# Predictions of a model fitted to DFT for materials that may not exist

| Crystal | Symmetry | System | Functional | Remark | Result |
|---|---|---|---|---|---|
| film of ErAs on Si (111), with Ag segregation | - | - | ML-r2SCAN with HSE06 band edges | this method failed a lab check; 4f levels left out | Ec − EF at the interface 0.44 eV |
| Co4 Er1 Mn1 | P31m | (10-10)-oriented surface | ML-r2SCAN meta-GGA | - | E_vac − EF 3.62 eV |
| amorphous Ge6Se36Te58 | - | - | ML-r2SCAN+rVV10 | a learned potential made the glass | density ρ 5.22 g/cc |
| Pt on AlGaN2(0001) | - | - | ML-r2SCAN meta-GGA | - | interfacial energy γ 0.01 J/m² |
| interface of β-Ga2O3 with β-(AlxGa1−x)2O3 (x = 0.625) (substrate: β-In0.5Ga1.5O3(−201)) | - | - | an ML model of a dielectric-dependent hybrid + SOC | this method failed a lab check | conduction band discontinuity ΔEc (positive if higher in β-Al1.25Ga0.75O3) 0.98 eV |
| Rh3As2Se2 | R-3m | Se migration by the vacancy mechanism, path: the easiest | ML-r2SCAN on a learned potential's paths | - | migration barrier Em 2.08 eV |
| O6 Sc2 W1 | I4_1/acd | - | ML-r2SCAN meta-GGA | - | hole effective mass 2.11 mₑ |
| film of V3Ge on InAlP2 (110) | - | - | ML-r2SCAN with HSE06 band edges | this method failed a lab check | Ec − EF at the interface 0.98 eV |